ML-HSE06 hybrid DFT gives triclinic Cu2AsF6 (P-1) an estimated energy gap of 0.2 eV.
ML-r2SCAN meta-GGA predicts that tetragonal Sc-Pd-Zn compound Sc4Pd3Zn (P4/mmm) has a plasma frequency ωp of 5.3 eV.